Machine-learning estimates, not calculations

Crystal	Symmetry	Case	Functional	Result
HfSiO4	I41/amd	Be in place of one Hf atom paired with a Sc_Hf substitution	ML-predicted HSE06	reaction energy gain for Be_Hf(+1) + Sc_Hf(-1) → Be_Hf–Sc_Hf(0) 0.79 eV
monoclinic Ga2O3	-	V_O-Mn_i complex	estimated HSE06	binding energy (attraction positive) for v_O(0) + Mn_i(0) → v_O–Mn_i(0) 0.59 eV
α-quartz GeO2	P3121	nearest-neighbor pair of titanium on the germanium site and nitrogen on the oxygen site	ML-HSE06	binding energy (attraction positive) for N_O(0) + Ti_Ge(0) → N_O–Ti_Ge(0) -0.24 eV
zinc-blende CdTe	-	complex of O in place of one Te atom and a V_Te vacancy	ML-predicted HSE06	Fermi-level-dependent binding energy at mid-gap 0.24 eV
ZB InP	-	C_P-Ni_i pair	ML-HSE06	binding energy of the +1 complex 1 eV
monoclinic ZrO2	-	Nb on Zr's site next to interstitial Co	ML-estimated HSE06	complex binding energy, Nb_Zr(+1) + Co_i(+3) → Nb_Zr–Co_i(+4) -0.33 eV
rhombohedral LaAlO3	-	single Li interstitial as a nearest neighbour of a single Si atom replacing La	surrogate HSE06	pair binding energy at total charge +2 0.54 eV
diamond-cubic Ge	Fd-3m	As on Ge's site next to Cr on Ge's site	ML-predicted HSE06	binding energy (positive if they attract) (Fermi level at mid-gap) 0.26 eV
molybdenite (MoS2)	P63/mmc	first-neighbour pair formed by interstitial Cu and the Ti_Mo substitutional defect	ML-HSE06	binding energy in the neutral charge state 1.71 eV
bulk 2H-WS2	-	lithium atom occupying a tungsten site next to phosphorus replacing a tungsten atom	ML-HSE06	binding energy (positive if they attract) (Li_W(-1) + P_W(-1) → Li_W–P_W(-2)) 0.28 eV
rutile SnO2	-	Fe interstitial beside As on the O site	ML-predicted HSE06	binding energy when E_F lies at mid-gap 0.73 eV
c-In2O3	-	Fe on In's site next to Ti on In's site	estimated HSE06	charge-conserving binding energy for Fe_In(+1) + Ti_In(+1) → Fe_In–Ti_In(+2) -0.18 eV